Estimates from a network trained on simulations (not first-principles results):

[ML-r2SCAN+rVV10] amorphous Ge62In11Te27 (remark: a learned potential made the glass): formation energy per atom = 0.1 eV/atom
[ML-r2SCAN+rVV10, averaged at 300 K] rhombohedral Na₃Cu₃Sb₂ [R3̄m]: direction-averaged hole mass = 0.4 m_0
[ML-HSE] rhombohedral ZnWMoN₄(101̄1) surface [R3m], from the bulk band edges: ionisation energy = 4.5 eV
[ML-r2SCAN+rVV10 with HSE06 band edges] rhombohedral PdCoO₂(011̄2)/cubic LiCl(100) interface (remark: this method failed a lab check): electron barrier height = 4.5 eV
[ML-r²SCAN] trigonal Au₂Pd₃Zn [P3̄1m]: electron-phonon resistivity at 300 K = 5 uOhm cm
[ML-r²SCAN] monoclinic PtThSe₂ [P2₁/c]: shear modulus G = 28 GPa
[ML-r²SCAN] trigonal K₃Rh(SeS)(CO₃) [P31m]: predicted bandgap energy = 1.7 eV
[ML-r2SCAN+rVV10] hexagonal WSe₂(0001)/rhombohedral CdCl₂(0001) interface (remark: this method failed a lab check): W_sep = 0.2 J m⁻²
[ML-r2SCAN+rVV10] cubic NiAl(110)/tetragonal CuAlTe₂(110) interface (remark: this method failed a lab check): W_sep = 1.2 J m⁻²
[ML-HSE06 + spin-orbit coupling] GaP/Zn₀.₅₆₂₅Cd₀.₁₈₇₅Mg₀.₂₅S₀.₃₁₂₅Se₀.₆₈₇₅ heterojunction on a (001) GaAs substrate (remark: this method failed a lab check): E_c(Zn₀.₅₆₂₅Cd₀.₁₈₇₅Mg₀.₂₅S₀.₃₁₂₅Se₀.₆₈₇₅) - E_c(GaP) = 0.0 eV
[ML-GW (G0W0 from HSE06)] triclinic TlCa₃O(OH)₄F₃ [P1]: predicted bandgap energy = 5.5 eV
[ML-r2SCAN+rVV10] monoclinic Zn₅Ge(011) surface [C2/m]: workfunction = 4.3 eV